Estimates, from a fitted model

# ML-estimated dielectric constant; ML-estimated average volume per atom [Å³/atom]; ML-estimated band-gap energy [eV]
La₃Eu₂B₆I₃O₁₅ = 9.8, 15.6, 2.80
Pr₃Er₅Pt₂O₁₆ = 17.6, 13.2, 2.41
CeMn₂O₄ = 18.8, 12.2, 1.89
Mn₄As₂O₉ = 10.1, 12.7, 3.66
Sr4YB3O10 = 10.5, 13.6, 6.01
BaGdGaS₄ = 13.1, 25, 3.41
Ca₂GdNbO₆ = 29.1, 13.2, 4.06
CrBi₂Cl₂O₁₁ = 15.8, 14.8, 2.95
Na₄Ag₂Se₃ = 10.4, 24, 2.02
Gd₃Cd₂Ti₅O₁₅Cl₃ = 22.6, 14.1, 3.15
Ta0.2Nb0.8BO4 = 16.7, 9.0, 4.26
TmSiBO5 = 9.2, 10.2, 7.27
As₀.₇Sc₀.₃Cl₃ = 6.3, 29, 3.92
Ga₃BiO₆ = 16.5, 12.4, 3.07
NbHgO₃ (No. 2) = 27.6, 15.0, 2.79
SmTiNbO₆ = 33.5, 12.5, 3.54
NaC₃ = 5.5, 14.3, 3.57
Ca₄GdAl₃O₁₀ = 12.3, 13.0, 6.19
VSbSe₄ (No. 136) = 46.5, 24, 0.55
Ba₅Er₂GeAl₂O₁₃ = 14.3, 15.7, 5.11
Tl₂SeO₃ = 15.7, 19.8, 3.34
YLuO₃ = 16.9, 14.0, 5.89
CrP₂O₆ = 6.0, 12.3, 3.68
V₃Ag₁₁I₂O₁₈ = 10.4, 14.5, 2.16
MnH₂ = 14.3, 7.6, 2.95
Pr3Ga3Te2S6O7 = 14.2, 19.1, 2.49
P21/c ZnAlSiO4(OH) = 7.5, 9.7, 6.45
BaCe(GeO₃)₃ = 10.5, 15.0, 3.88
Sr2Eu2ZnGe2O10 = 14.1, 13.6, 3.39
Mn₂S₇ = 10.2, 20, 1.96
GeC (No. 186) = 10.1, 11.9, 2.80
CaSi₂(GaO₄)₂ = 8.0, 13.2, 6.09